Pb(001) coating on CoSi(001) (FeSi structure) by ML-r²SCAN+rVV10 (remark: this method failed a lab check) → work of separation 1.52 J/m²
Pd(111) coating on Ta2O5(111) (B-type pentoxide structure) by ML-r²SCAN+rVV10 (remark: this method failed a lab check) → work of separation 1.10 J/m²
In(101) coating on Na2O(111) (antifluorite structure) by ML-r²SCAN+rVV10 (remark: this method failed a lab check) → work of separation 0.55 J/m²
Ru(0001) coating on Si-terminated Mo3Si(110) (A15 structure) by ML-r²SCAN+rVV10 (remark: this method failed a lab check) → work of separation 4.50 J/m²
Os(0001) coating on Ni2Si(100) (Co2Si structure) by ML-r²SCAN+rVV10 (remark: this method failed a lab check) → work of separation 4.41 J/m²
Zn(0001) coating on SrO(110) (rock salt structure) by ML-r²SCAN+rVV10 (remark: this method failed a lab check) → work of separation 1.34 J/m²
Sr(001) coating on Co-terminated CoSi(111) (FeSi structure) by ML-r²SCAN+rVV10 (remark: this method failed a lab check) → work of separation 2.16 J/m²
Sr(111) coating on Nb2C(01−11) (anti-CdI2 structure) by ML-r²SCAN+rVV10 (remark: this method failed a lab check) → work of separation 1.70 J/m²
Pb(111) coating on MoB(112) (α-MoB structure) by ML-r²SCAN+rVV10 (remark: this method failed a lab check) → work of separation 1.68 J/m²
Ti(0001) on TiO2(110) (rutile structure) by ML-r²SCAN+rVV10 (remark: this method failed a lab check) → work of separation 3.63 J/m²
Ag(001) coating on MoC(10−11) (tungsten carbide structure) by ML-r²SCAN+rVV10 (remark: this method failed a lab check) → work of separation 2.33 J/m²
Sb(0001) on Na2O(110) (antifluorite structure) by ML-r²SCAN+rVV10 (remark: this method failed a lab check) → work of separation 0.60 J/m²
Ba(110) coating on LiNbO3(11−20) (lithium niobate structure) by ML-r²SCAN+rVV10 (remark: this method failed a lab check) → work of separation 1.53 J/m²
Zr(0001) coating on Si-terminated Mo3Si(110) (A15 structure) by ML-r²SCAN+rVV10 (remark: this method failed a lab check) → work of separation 4.07 J/m²
Sr(111) coating on ScB2(10−11) (aluminium diboride structure) by ML-r²SCAN+rVV10 (remark: this method failed a lab check) → work of separation 1.58 J/m²
Ti(0001) coating on SnO2(100) (rutile structure) by ML-r²SCAN+rVV10 (remark: this method failed a lab check) → work of separation 5.25 J/m²
Ce(001) coating on MoB(110) (α-MoB structure) by ML-r²SCAN+rVV10 (remark: this method failed a lab check) → work of separation 3.40 J/m²
Cu(001) coating on S-terminated Ti2SC(0001) (211 MAX structure) by ML-r²SCAN+rVV10 (remark: this method failed a lab check) → work of separation 2.08 J/m²
Ir(111) on VC(001) (rock salt structure) by ML-r²SCAN+rVV10 (remark: this method failed a lab check) → work of separation 3.33 J/m²
TiAl(101) coating on In2O3(01−12) (corundum structure) by ML-r²SCAN+rVV10 (remark: this method failed a lab check) → work of separation 3.13 J/m²
CuZn(110) coating on K-terminated KMgF3(001) (cubic perovskite structure) by ML-r²SCAN+rVV10 (remark: this method failed a lab check) → work of separation 0.28 J/m²
Cu3Au(111) coating on Ga2O3(010) (β-gallia structure) by ML-r²SCAN+rVV10 (remark: this method failed a lab check) → work of separation 1.58 J/m²
Pd(111) coating on N-terminated TaN(0001) (tungsten carbide structure) by ML-r²SCAN+rVV10 (remark: this method failed a lab check) → work of separation 2.79 J/m²
Ca(111) on Ta2O5(110) (B-type pentoxide structure) by ML-r²SCAN+rVV10 (remark: this method failed a lab check) → work of separation 2.14 J/m²